Machine-learning estimates for known or invented materials (not calculations):

Compound  Symmetry  Theory  ρ(300 K) [μΩ·cm]
ThCr2Si2-type GdIr$_2$Si$_2$  -  ML-r²SCAN  20.4
SrPdSi$_3$  I4mm  ML-r²SCAN  21.8
Ba2Sc2AlIn  P63mc  ML-r²SCAN  122
Ba$_2$Ni$_2$Ag  Immm  ML-r²SCAN  43.4
Ca$_6$Ti$_4$Fe$_2$Bi$_3$O$_4$  Cmmm  ML-PBEsol + spin-orbit coupling  89
Ni2As  P-62m  ML-r²SCAN  35.6
Ti$_4$Ge$_6$Te$_6$Pd$_{15}$  Ima2  ML-r²SCAN  97
Sr$_{12}$Nb$_7$Al$_4$W  R3  ML-r²SCAN  134
Pt$_2$PdSb$_6$  P$\bar{3}$1m  ML-PBEsol + spin-orbit coupling  26.1
ZrCo$_2$Ag$_3$  P4/nmm  ML-r²SCAN  17.9
ThTi$_2$IrN$_2$  P6$_3$mc  ML-PBEsol + spin-orbit coupling  49
Hf2ZrP3  P63/mmc  ML-r²SCAN  36.3
LaH$_2$ (lanthanum dihydride)  I$\bar{4}$  ML-r²SCAN  40.2
Ga$_2$CuGe$_4$  R$\bar{3}$m  ML-r²SCAN  26.4
CaMgNi$_2$Bi$_4$  P4/mmm  ML-r²SCAN  37.6
MnNi$_3$Ir$_3$Rh  Pmmn  ML-r²SCAN  30.4
LaCoP  P6$_3$/mmc  ML-r²SCAN  74
Pd$_3$Pt$_3$N$_2$O$_2$  R3c  ML-r²SCAN  34.0
Li$_2$Ru$_4$Ga$_3$  I4/mmm  ML-r²SCAN  29.5
Zr$_6$TiNb  Cm  ML-r²SCAN  122
Ba$_2$Mn$_3$Si$_2$Sn$_3$Pd$_2$  I4/m  ML-r²SCAN  84
Ti$_2$Be$_2$Ge  P3m1  ML-r²SCAN  28.6
Zr$_4$C$_3$N  R$\bar{3}$m  ML-r²SCAN  15.2
CaSn$_2$  R$\bar{3}$m  ML-GGA-PBEsol  41.0
ZrSc$_6$C$_4$  I4/mmm  ML-r²SCAN  41.8
ScTi$_4$N$_5$  C2/m  ML-r²SCAN  25.7
CaCrH3  Pm-3m  ML-GGA-PBEsol  18.4
TeNiPd2  P4/mmm  ML-r²SCAN  31.0
CoAuSe$_2$  R$\bar{3}$m  ML-GGA-PBEsol  36.0
Mn3C5  I4/mmm  ML-GGA-PBEsol  33.7
Sc$_{10}$Nb$_5$Sb$_{12}$As$_2$  Imm2  ML-PBEsol + spin-orbit coupling  86
La8Si7Ag2Au8  R3m  ML-r²SCAN  110